formula & theory & free energy of solute segregation to grain boundaries [eV] \\
\hline
Ni host with V solute at T = 700 K & ML-r2SCAN & -0.19 \\
Cu host with Sn solute at T = 700 K & ML-r2SCAN & -0.61 \\
O in Ti at 400 K & ML-r2SCAN & -0.13 \\
Pt host with Be solute at T = 450 K & ML-r2SCAN & -0.41 \\